- cadmium orthoarsenate (P2₁/c), C-on-O substitution (C_O): ML-r2SCAN with HSE06 band edges (remark: further charges may be stable) (+/0) level relative to the valence band maximum 3.08 eV
- BiBa₂CsI₂ (P1̄): ML-r2SCAN+rVV10 bulk elastic modulus 15.8 GPa